Estimates, from a fitted model

For each compound: ML-estimated bandgap [electronvolts]; ML-estimated Debye temperature [K]; ML-estimated formation enthalpy [eV/atom]; ML-estimated bulk modulus [GPa]; ML-estimated volume per atom [Å³/atom]
CoP3I11 is 2.0 106 -0.19 10.4 38
NaFeP is 0.46 377 -0.54 56 16.5
Bi24BO35.1S3.9 is 2.6 212 -1.29 46.4 17.0
Rb0.92Cs0.08Br (Fm-3m, cubic) is 6.9 132 -2.02 13.9 42
NaSrN is 1.2 347 -0.38 58 18.8
MnSiC2 is 1.3 686 0.01 175 10.4
Tl2In2SiAu0.48Se5.52 is 1.8 150 -0.51 27.5 28
barium cuprate is 1.4 326 -1.87 85 16.1
K5Sb2Ni is 0.8 175 -0.42 17.8 35
Cu2Si0.38Sn0.62S3 is 1.4 305 -0.48 76 19.2
Sn2SbO0.43Se1.57Br3 is 1.8 146 -0.66 20.1 30
CdO6OsSr2 is 0.9 336 -2.11 147 13.4
Sn0.96Si0.04Se2 is 1.2 178 -0.42 32.6 26
Ho3PrO6 is 5.0 386 -3.87 151 14.9
Ca3.41Ho0.59Bi3 is 0.28 189 -1.00 41.2 32
AgNd2KS4 is 2.2 249 -1.82 53 25